Surrogate-model predictions (not calculations):

When Ca3B2O6 (I4/mmm) (at 300 K) is calculated with ML-r²SCAN, the frequency ω at which the normalized cumulative κL reaches 50% is 127 cm⁻¹.
When Ba7Si(BO3)6 (R-3) (at 300 K) is calculated with ML-r²SCAN, the frequency ω at which the normalized cumulative κL reaches 50% is 38.1 cm⁻¹.
We ran ML-r2SCAN+rVV10 on triclinic Mn₂CrSbS₆ (P1̄, no. 2) (at 300 K) and found that its frequency ω at which the normalized cumulative κL reaches 50% is 46.3 cm⁻¹.
When monoclinic Ba₃CaSbAs₂ (C2, no. 5) (at 300 K) is calculated with ML-r2SCAN+rVV10, the frequency ω at which the normalized cumulative κL reaches 50% is 29.3 cm⁻¹.
When monoclinic Y₃ScGe₄O₁₄ (C2/m, no. 12) (at 300 K) is calculated with ML-r²SCAN, the frequency ω at which the normalized cumulative κL reaches 50% is 60.8 cm⁻¹.
We ran ML-r²SCAN on MgCrO4 (P2) (at 300 K) and found that its frequency ω at which the normalized cumulative κL reaches 50% is 73.5 cm⁻¹.
When monoclinic HfZr₂Mn₉O₂₄ (Cm, no. 8) (at 300 K) is calculated with ML-r2SCAN+rVV10, the frequency ω at which the normalized cumulative κL reaches 50% is 69.3 cm⁻¹.
When La3Bi5O8I4Cl4 (P-1) (at 300 K) is calculated with ML-r²SCAN, the frequency ω at which the normalized cumulative κL reaches 50% is 35.6 cm⁻¹.
When monoclinic BaY₂Ge₄O₁₂ (P2₁, no. 4) (at 300 K) is calculated with ML-r2SCAN+U, the frequency ω at which the normalized cumulative κL reaches 50% is 44.9 cm⁻¹.
We ran ML-r²SCAN on orthorhombic AgCd₂AlS₄ (Pmn2₁, no. 31) (at 300 K) and found that its frequency ω at which the normalized cumulative κL reaches 50% is 23.7 cm⁻¹.
We ran ML-r2SCAN+rVV10 on monoclinic Cs₃AlP₂ (P2₁/c, no. 14) (at 300 K) and found that its frequency ω at which the normalized cumulative κL reaches 50% is 20.2 cm⁻¹.
We ran ML-r²SCAN on orthorhombic Pb₂GaSbSe₅ (Pnma, no. 62) (at 300 K) and found that its frequency ω at which the normalized cumulative κL reaches 50% is 20.7 cm⁻¹.
We ran ML-r²SCAN on Mn2InCr3Te8 (R-3m) (at 300 K) and found that its frequency ω at which the normalized cumulative κL reaches 50% is 30.3 cm⁻¹.
We ran ML-r2SCAN+rVV10 on tetragonal KGaS₂ (I4̄2d, no. 122) (at 300 K) and found that its frequency ω at which the normalized cumulative κL reaches 50% is 47.7 cm⁻¹.
When hexagonal La₂OTeF₂ (P6₃/m, no. 176) (at 300 K) is calculated with ML-r²SCAN, the frequency ω at which the normalized cumulative κL reaches 50% is 45.0 cm⁻¹.
When tetragonal Ag₂ZnIn₂S₅ (I4̄2d, no. 122) (at 300 K) is calculated with ML-r²SCAN, the frequency ω at which the normalized cumulative κL reaches 50% is 33.6 cm⁻¹.